{"compound": "tetragonal Si3Ge(210) [diamond structure (310)]/cubic Ge(100) heterointerface, coincidence cell 2", "method": "ML-r2SCAN+rVV10 with HSE06 band edges", "band offset VBM(Si3Ge) − VBM(Ge) [eV]": -0.43}
{"compound": "Cu8Hf3Te12Zr", "space_group": "P1", "system": "temperature: 300", "method": "ML-r2SCAN", "mean κ_lat at 300 K with no phonon–isotope scattering (r2SCAN phonon BTE) [W/(m K)]": 1.71}
{"compound": "Ca10(PO4)6S", "space_group": "P-3", "method": "ML-HSE06", "optical permittivity ε_opt": 2.84}
{"compound": "Ag3Al4", "space_group": "R-3m", "method": "ML-r2SCAN", "intraband plasma frequency [eV]": 6.94}
{"compound": "Ba4PtRh", "space_group": "P2_1/c", "method": "ML-r2SCAN", "intraband plasma frequency [eV]": 1.92}
{"compound": "amorphous Si78Al14Ca8 oxynitride with 34% N", "method": "ML-r2SCAN with HSE06's shift", "remark": "a learned potential made the glass; this method failed a lab check", "predicted optical gap E_opt from Tauc extrapolation [eV]": 5.49}
{"compound": "Ni2Pt3", "space_group": "P-1", "system": "(102) surface plane", "method": "ML-r2SCAN", "surface formation energy [J m⁻²]": 1.74}
{"compound": "GaAs0.375Sb0.625/InAs0.25Sb0.75 on InP(001)", "method": "ML-HSE06+SOC", "remark": "this method failed a lab check", "band offset CBM(InAs0.25Sb0.75) − CBM(GaAs0.375Sb0.625) [eV]": -0.26}
{"compound": "Ni3Au/Al2O3", "method": "ML-r2SCAN", "remark": "a learned potential made the glass", "work of separation W_sep without relaxation [J m⁻²]": 0.95}
{"compound": "Cs2NpPd2Te4", "space_group": "C2/m", "method": "ML-HSE06", "predicted energy gap [eV]": 0.00}
{"compound": "F-43m ZnSe(100) on Cmce BaSiN2(010)", "method": "ML-r2SCAN+rVV10 with HSE06 band edges", "band offset VBM(ZnSe) − VBM(BaSiN2) [eV]": -0.69}
{"compound": "CNbY", "space_group": "Pmmn", "method": "ML-r2SCAN", "intraband plasma frequency [eV]": 3.21}
{"compound": "F7MnNa3", "space_group": "Cm", "system": "(010) surface plane", "method": "ML-r2SCAN+U+rVV10", "surface formation energy [J m⁻²]": 0.46}
{"compound": "BrHg", "space_group": "P2_13", "method": "ML-r2SCAN", "bulk modulus [GPa]": 13.4}
{"compound": "Al4Co3Ir", "space_group": "P4/mmm", "method": "ML-r2SCAN", "rigidity modulus [GPa]": 131}
{"compound": "AgRhSm", "space_group": "P-62m", "system": "(20-21) surface plane", "method": "ML-r2SCAN", "surface formation energy [J m⁻²]": 1.20}